Estimates, from a fitted model

Columns: ML-estimated energy gap [eV]; ML-estimated total thermal conductivity [W/(m K)]
K2SiNiSe4 is 1.32, 1.0
Cu0.42Hg1.8Mg0.2Se3 is 0.79, 0.56
NaNi0.6Pd1.4O4 is 1.41, 5.1
SnHg3Se0.8O1.2F6 is 3.13, 0.74
Rb2SnBr0.94I5.06 is 1.38, 0.38
TaPt0.08Ir0.92Ge is 1.45, 6.3
CeZr2SbO8 is 3.16, 3.4
K4Ge0.7Sn0.3P4S12 is 2.57, 0.9
Ca3Fe2S5Br2 is 1.39, 2.2
Ba3PO5F is 5.59, 1.3
Li2In1.98Ga0.02GeS6 is 3.44, 2.4
Li3VS4 is 2.18, 3.2
Ba2P2O5 is 4.76, 2.3
CaNd2WO7 is 3.60, 1.4
PrYbSSeO is 1.74, 1.9
PtIBr3 is 1.07, 0.9
BaAl2Y2O7 [R32] is 5.83, 2.8
Zr0.94EuGe0.06S3 is 1.15, 1.3
Bi3NaSe5 is 0.41, 0.68
KI0.4Br0.6 is 6.27, 2.0
Cu2GeSe0.89S2.11 [Imm2] is 1.43, 1.7
Cs6Pd3CCl21 is 1.97, 0.70
NbAl2FePb2O9 is 2.67, 1.5
Mn0.97Co0.03O is 3.75, 6.4
K2Be2Ti6S15 is 1.07, 1.3
HoInS3 is 1.98, 1.5
Hg2Te1.9Se0.1O7 is 2.81, 1.3
Na2NiSn3Se8 is 1.28, 0.8
P0.4As0.6 is 0.21, 9
TiCsS2 is 1.41, 1.2
Zn0.45Mn0.55Ga2Se4 is 2.45, 1.9
Ba4Er3S8Br is 2.96, 1.1